{"formula": "WMoS4", "sg": "Amm2", "case": "Cr on W's site, in the growth that favours it most", "xc": "ML-r²SCAN+rVV10 with HSE06 band edges", "remark": "further charges may be stable", "formation energy at the VBM for charge state -1 [eV]": 1.75}
{"formula": "CdS", "sg": "P63mc", "case": "substitutional Sb on the S site (Sb_S), growth conditions giving the lowest defect formation energy", "xc": "ML-r²SCAN+rVV10 with HSE06 band edges", "remark": "further charges may be stable", "formation energy at the VBM for charge state -1 [eV]": 2.87}
{"formula": "KErO2", "sg": "R-3m", "case": "substitutional Mg on the Er site (Mg_Er), growth conditions giving the lowest defect formation energy", "xc": "ML-r²SCAN with HSE06 band edges", "remark": "further charges may be stable", "formation energy at the VBM for charge state -1 [eV]": 2.60}
{"formula": "Hf3TiO8", "sg": "P-1", "case": "Al on Ti's site, in the growth that favours it most", "xc": "ML-r²SCAN with HSE06 band edges", "remark": "further charges may be stable", "formation energy at the VBM for charge state -1 [eV]": 3.03}
{"formula": "Ba2Al2Hf2S9", "sg": "Pbcn", "case": "substitutional Mg on the Al site (Mg_Al), growth conditions giving the lowest defect formation energy", "xc": "ML-r²SCAN with HSE06 band edges", "remark": "further charges may be stable", "formation energy at the VBM for charge state -1 [eV]": 2.01}
{"formula": "Sc2O3", "sg": "Ia-3", "case": "Hf on Sc's site, in the growth that favours it most", "xc": "ML-r²SCAN with HSE06 band edges", "remark": "further charges may be stable", "formation energy at the VBM for charge state -1 [eV]": 6.08}
{"formula": "LaSc3Se6", "sg": "I4/mmm", "case": "H interstitial (H_i), growth conditions giving the lowest defect formation energy", "xc": "ML-r²SCAN with HSE06 band edges", "remark": "further charges may be stable", "formation energy at the VBM for charge state -1 [eV]": 2.64}
{"formula": "LiInP2Se6", "sg": "P-31c", "case": "substitutional As on the Se site (As_Se), growth conditions giving the lowest defect formation energy", "xc": "ML-r²SCAN+rVV10 with HSE06 band edges", "remark": "further charges may be stable", "formation energy at the VBM for charge state -1 [eV]": 2.21}
{"formula": "SiS2", "sg": "P21/c", "case": "substitutional Al on the Si site (Al_Si), growth conditions giving the lowest defect formation energy", "xc": "ML-r²SCAN+rVV10 with HSE06 band edges", "remark": "further charges may be stable", "formation energy at the VBM for charge state -1 [eV]": 2.21}
{"formula": "Cd5OS4", "sg": "I-4m2", "case": "substitutional N on the S site (N_S), growth conditions giving the lowest defect formation energy", "xc": "ML-r²SCAN with HSE06 band edges", "remark": "further charges may be stable", "formation energy at the VBM for charge state -1 [eV]": 4.25}
{"formula": "C9H8S3", "sg": "P212121", "case": "interstitial S (S_i), growth conditions giving the lowest defect formation energy", "xc": "ML-r²SCAN+rVV10 with HSE06 band edges", "remark": "further charges may be stable", "formation energy at the VBM for charge state -1 [eV]": 4.29}
{"formula": "BiB3S6", "sg": "P1", "case": "B vacancy, in the growth that favours it most", "xc": "ML-r²SCAN+rVV10 with HSE06 band edges", "remark": "further charges may be stable", "formation energy at the VBM for charge state -1 [eV]": 2.66}
{"formula": "CuGeAsS", "sg": "R3m", "case": "H on S's site, in the growth that favours it most", "xc": "ML-r²SCAN with HSE06 band edges", "remark": "further charges may be stable", "formation energy at the VBM for charge state -1 [eV]": 1.82}
{"formula": "MnP4", "sg": "P-1", "case": "substitutional Si on the P site (Si_P), growth conditions giving the lowest defect formation energy", "xc": "ML-r²SCAN with HSE06 band edges", "remark": "further charges may be stable", "formation energy at the VBM for charge state -1 [eV]": 1.28}
{"formula": "Ca3Hf6Mn2ZnSe18", "sg": "P1", "case": "substitutional Co on the Mn site (Co_Mn), growth conditions giving the lowest defect formation energy", "xc": "ML-r²SCAN+rVV10 with HSE06 band edges", "remark": "further charges may be stable", "formation energy at the VBM for charge state -1 [eV]": 1.77}
{"formula": "SnLaAuSeS2", "sg": "C2/m", "case": "interstitial H, in the growth that favours it most", "xc": "ML-r²SCAN+rVV10 with HSE06 band edges", "remark": "further charges may be stable", "formation energy at the VBM for charge state -1 [eV]": 2.42}
{"formula": "Zn3BeTe4", "sg": "P-43m", "case": "antisite Zn on the Te sublattice (Zn_Te), growth conditions giving the lowest defect formation energy", "xc": "ML-r²SCAN+rVV10 with HSE06 band edges", "remark": "further charges may be stable", "formation energy at the VBM for charge state -1 [eV]": 4.46}
{"formula": "Ce2N2S", "sg": "Immm", "case": "S monovacancy (V_S), growth conditions giving the lowest defect formation energy", "xc": "ML-r²SCAN with HSE06 band edges", "remark": "further charges may be stable", "formation energy at the VBM for charge state -1 [eV]": 3.48}
{"formula": "Ag2Ga2Se3S", "sg": "C2", "case": "substitutional Si on the Ga site (Si_Ga), growth conditions giving the lowest defect formation energy", "xc": "ML-r²SCAN with HSE06 band edges", "remark": "further charges may be stable", "formation energy at the VBM for charge state -1 [eV]": 3.55}
{"formula": "GaAlO3", "sg": "R32", "case": "substitutional Mn on the Al site (Mn_Al), growth conditions giving the lowest defect formation energy", "xc": "ML-r²SCAN with HSE06 band edges", "remark": "further charges may be stable", "formation energy at the VBM for charge state -1 [eV]": 4.69}
{"formula": "RuSbS", "sg": "P21/c", "case": "substitutional Y on the S site (Y_S), growth conditions giving the lowest defect formation energy", "xc": "ML-r²SCAN with HSE06 band edges", "remark": "further charges may be stable", "formation energy at the VBM for charge state -1 [eV]": 3.92}
{"formula": "Ag4ZnGe2S7", "sg": "Cc", "case": "substitutional N on the S site (N_S), growth conditions giving the lowest defect formation energy", "xc": "ML-r²SCAN with HSE06 band edges", "remark": "further charges may be stable", "formation energy at the VBM for charge state -1 [eV]": 3.28}
{"formula": "CaGa2Te4", "sg": "Fddd", "case": "interstitial Te (Te_i), growth conditions giving the lowest defect formation energy", "xc": "ML-r²SCAN with HSE06 band edges", "remark": "further charges may be stable", "formation energy at the VBM for charge state -1 [eV]": 2.68}
{"formula": "CaSnO3", "sg": "I41/a", "case": "H interstitial (H_i), growth conditions giving the lowest defect formation energy", "xc": "ML-r²SCAN with HSE06 band edges", "remark": "further charges may be stable", "formation energy at the VBM for charge state -1 [eV]": 5.76}
{"formula": "CsErCdTe3", "sg": "Cmcm", "case": "substitutional Mg on the Er site (Mg_Er), growth conditions giving the lowest defect formation energy", "xc": "ML-r²SCAN+rVV10 with HSE06 band edges", "remark": "further charges may be stable", "formation energy at the VBM for charge state -1 [eV]": 1.12}
{"formula": "SnS2", "sg": "P63mc", "case": "substitutional Sb on the Sn site (Sb_Sn), growth conditions giving the lowest defect formation energy", "xc": "ML-r²SCAN+rVV10 with HSE06 band edges", "remark": "further charges may be stable", "formation energy at the VBM for charge state -1 [eV]": 2.32}
{"formula": "Cd4ZnTe5", "sg": "R3m", "case": "Li on Cd's site, in the growth that favours it most", "xc": "ML-r²SCAN+rVV10 with HSE06 band edges", "remark": "further charges may be stable", "formation energy at the VBM for charge state -1 [eV]": 0.83}
{"formula": "In2AlSb3", "sg": "I-4m2", "case": "substitutional C on the Sb site (C_Sb), growth conditions giving the lowest defect formation energy", "xc": "ML-r²SCAN+rVV10 with HSE06 band edges", "remark": "further charges may be stable", "formation energy at the VBM for charge state -1 [eV]": 2.94}
{"formula": "AgBe2FeS4", "sg": "I-42m", "case": "substitutional Mg on the Fe site (Mg_Fe), growth conditions giving the lowest defect formation energy", "xc": "ML-r²SCAN with HSE06 band edges", "remark": "further charges may be stable", "formation energy at the VBM for charge state -1 [eV]": 1.65}
{"formula": "Hf3GeO8", "sg": "P-43m", "case": "substitutional Al on the Ge site (Al_Ge), growth conditions giving the lowest defect formation energy", "xc": "ML-r²SCAN with HSE06 band edges", "remark": "further charges may be stable", "formation energy at the VBM for charge state -1 [eV]": 2.66}
{"formula": "Cs2Ni3S4", "sg": "P63/mmc", "case": "substitutional N on the S site (N_S), growth conditions giving the lowest defect formation energy", "xc": "ML-r²SCAN+rVV10 with HSE06 band edges", "remark": "further charges may be stable", "formation energy at the VBM for charge state -1 [eV]": 3.69}
{"formula": "MgN4", "sg": "P41212", "case": "substitutional Si on the N site (Si_N), growth conditions giving the lowest defect formation energy", "xc": "ML-r²SCAN with HSE06 band edges", "remark": "further charges may be stable", "formation energy at the VBM for charge state -1 [eV]": 7.45}